Estimates for ideal, clean interfaces

estimated r²SCAN+rVV10 gives As2Se3 (010) (P21/c) with a Ni3Se2 (10-11) (R32) overlayer (remark: this method failed a lab check: work of separation) a work of separation of 0.51 J/m².
estimated r²SCAN+rVV10 predicts that Pmmn Cu3Sn(100) on Fm-3m NiSi2(110) has a work of separation of 2.04 J/m².
estimated r²SCAN+rVV10 gives P63/mcm Hf5Ge3(10-10) on P-421c Pd4Se(110) a work of separation of 4.84 J/m².
estimated r²SCAN+rVV10 gives GaP (111)A (F-43m) with a Nb (111) (Im-3m) overlayer (remark: this method failed a lab check: work of separation) a work of separation of 3.69 J/m².
estimated r²SCAN+rVV10 gives Pm-3m ScPd3(111) on Pm-3m Sc3InN(111) a work of separation of 3.41 J/m².
estimated r²SCAN+rVV10 gives CuGaSe2 (110) (I-42d) with an As (0001) (R-3m) overlayer (remark: this method failed a lab check: work of separation) a work of separation of 0.26 J/m².
estimated r²SCAN+rVV10 gives SnSe (100) (Pnma) with a PdCu3 (110) (Pm-3m) overlayer (remark: this method failed a lab check: work of separation) a work of separation of 1.61 J/m².
estimated r²SCAN+rVV10 gives R-3c IrF3(10-14) on P-31m CdAs2O6(10-12) a work of separation of 1.61 J/m².
estimated r²SCAN+rVV10 predicts that TbMg (110) (Pm-3m) with a NdZn (100) (Pm-3m) overlayer has a work of separation of 1.91 J/m².
estimated r²SCAN+rVV10 gives LuRh2 (111) (Fd-3m) with a HoTl (110) (Pm-3m) overlayer a work of separation of 3.36 J/m².
estimated r²SCAN+rVV10 gives Pnma PtSi(011) on Fm-3m Pt(111) a work of separation of 3.59 J/m².
estimated r²SCAN+rVV10 gives Os (0001) bonded to baddeleyite-type HfO2 (001) (remark: this method failed a lab check: a work of adhesion's change between two substrates) a work of separation of 1.57 J/m².
estimated r²SCAN+rVV10 gives Cmcm CsCuO(110) on R-3c CaCO3(10-11) a work of separation of 0.72 J/m².
estimated r²SCAN+rVV10 gives Ir (111) bonded to CoSi2 (110) (remark: this method has passed no lab check, and failed one on pairs that react) a work of separation of 4.49 J/m².
estimated r²SCAN+rVV10 predicts that Pm-3m HoHg(111) on Pm-3m YB6(111) has a work of separation of 2.05 J/m².
estimated r²SCAN+rVV10 predicts that TiSe (10-10) (P63/mmc) with a Pd2Si (10-10) (P-62m) overlayer has a work of separation of 1.92 J/m².
estimated r²SCAN+rVV10 gives Rb2S (111) (Fm-3m) with a Ti5Si4 (001) (P41212) overlayer (remark: this method failed a lab check: work of separation) a work of separation of 0.92 J/m².
estimated r²SCAN+rVV10 predicts that LaCuOSe (100) (P4/nmm) with a VB2 (10-12) (P6/mmm) overlayer (remark: this method failed a lab check: work of separation) has a work of separation of 1.74 J/m².
estimated r²SCAN+rVV10 predicts that Fm-3m KBr(100) on I-43d Sc4C3(100) has a work of separation of 0.59 J/m².
estimated r²SCAN+rVV10 predicts that CaTiO3 (010) (Pnma) with an In (110) (I4/mmm) overlayer (remark: this method failed a lab check: work of separation) has a work of separation of 0.66 J/m².
estimated r²SCAN+rVV10 gives NaI (100) (Fm-3m) with a Ta2C (0001) (P-3m1) overlayer (remark: this method failed a lab check: work of separation) a work of separation of 0.57 J/m².
estimated r²SCAN+rVV10 gives ScAl3 (111) (Pm-3m) with a TmAu (100) (Pm-3m) overlayer a work of separation of 2.58 J/m².
estimated r²SCAN+rVV10 gives CrO2 (100) (P42/mnm) with a FePt (001) (P4/mmm) overlayer a work of separation of 2.73 J/m².
estimated r²SCAN+rVV10 gives F-43m BP(110) on Fdd2 Ag2O3(010) a work of separation of 4.74 J/m².